Estimated by a model fitted to DFT

crystal & theory & remark & interfacial work of separation [J/m2] \\
\hline
Pm-3m LuMg(100) on P-3m1 Ag2BaS2(0001) & ML-predicted r2SCAN+rVV10 & this method failed a lab check: work of separation & 2.82 \\